Output of a DFT surrogate for possibly hypothetical materials.

rhombohedral LuTi$_{30}$Zn$_{2}$Ni$_{4}$Ge$_{37}$ [R-3]
functional: ML-PBEsol
ΔE$_{f}$: -0.60 eV per atom

P-3m1 Ag2F(01-11) on P-3m1 MgAl2C2(10-11)
functional: ML-r2SCAN+rVV10
remark: this method failed a lab check
interfacial work of separation: 1.75 J/m²